Learned estimates of DFT results for possibly hypothetical materials (not calculations):

Calculations on the TiS₂/Bi₂Se₃ monolayer junction with ML-r2SCAN+rVV10 yield a work of separation without relaxation of 0.25 J m⁻².

Calculations on the Y(0001)/MoS₂ monolayer junction with ML-r2SCAN+rVV10 yield a work of separation without relaxation of 2.11 J m⁻².

Calculations on the Os(101̄0)/ZrNCl monolayer junction with ML-r2SCAN+rVV10 yield a work of separation without relaxation of 0.46 J m⁻².

With ML-r2SCAN+rVV10, we obtain for the HfN(100)/InSe monolayer junction a work of separation without relaxation of 2.21 J m⁻².

With ML-r2SCAN+rVV10, we obtain for the Pt₃Sn(111)/MoSe₂ monolayer junction a work of separation without relaxation of 0.92 J m⁻².

Calculations on monolayer PtS2 on Sn(100) with ML-r2SCAN+rVV10 yield a work of separation without relaxation of 0.49 J m⁻².

With ML-r2SCAN+rVV10, we obtain for monolayer TiS3 on Co(0001) a work of separation without relaxation of 2.47 J m⁻².

With ML-r2SCAN+rVV10, we obtain for the NbS₂/MoS₂ monolayer junction a work of separation without relaxation of 0.32 J m⁻².

Calculations on the Mo(110)/SnSe₂ monolayer junction with ML-r2SCAN+rVV10 yield a work of separation without relaxation of 6.36 J m⁻².

Calculations on the Mo(111)/MoSi₂N₄ monolayer junction with ML-r2SCAN+rVV10 yield a work of separation without relaxation of 0.54 J m⁻².

Calculations on monolayer MoS2 on TaN(100) with ML-r2SCAN+rVV10 yield a work of separation without relaxation of 1.63 J m⁻².

Calculations on the Pb(111)/α-In₂Se₃ monolayer (octahedral In down) junction with ML-r2SCAN+rVV10 yield a work of separation without relaxation of 0.52 J m⁻².

With ML-r2SCAN+rVV10, we obtain for the Sn(100)/HfSe₂ monolayer junction a work of separation without relaxation of 0.40 J m⁻².

With ML-r2SCAN+rVV10, we obtain for monolayer MoS2 on VSe2 a work of separation without relaxation of 0.31 J m⁻².

Calculations on the Tl(0001)/Bi₂Te₃ monolayer junction with ML-r2SCAN+rVV10 yield a work of separation without relaxation of 0.49 J m⁻².

Calculations on the NbN(100)/GaTe monolayer junction with ML-r2SCAN+rVV10 yield a work of separation without relaxation of 0.86 J m⁻².

Calculations on the TiS₂/MoSe₂ monolayer junction with ML-r2SCAN+rVV10 yield a work of separation without relaxation of 0.31 J m⁻².

With ML-r2SCAN+rVV10, we obtain for the NiAl(110)/WSSe monolayer (Se side down) junction a work of separation without relaxation of 0.45 J m⁻².

Calculations on monolayer PbI2 on Pd(110) with ML-r2SCAN+rVV10 yield a work of separation without relaxation of 1.54 J m⁻².

Calculations on the Fe(110)/WSSe monolayer (Se side down) junction with ML-r2SCAN+rVV10 yield a work of separation without relaxation of 1.19 J m⁻².

Calculations on monolayer α-In2Se3 (octahedral In down) on ZrN(100) with ML-r2SCAN+rVV10 yield a work of separation without relaxation of 2.04 J m⁻².

Calculations on the NiSi₂(111)/antimonene monolayer junction with ML-r2SCAN+rVV10 yield a work of separation without relaxation of 0.79 J m⁻².

Calculations on the Sc(0001)/α-In₂Se₃ monolayer (octahedral In down) junction with ML-r2SCAN+rVV10 yield a work of separation without relaxation of 6.59 J m⁻².

Calculations on the Ru(101̄1)/SnS₂ monolayer junction with ML-r2SCAN+rVV10 yield a work of separation without relaxation of 7.18 J m⁻².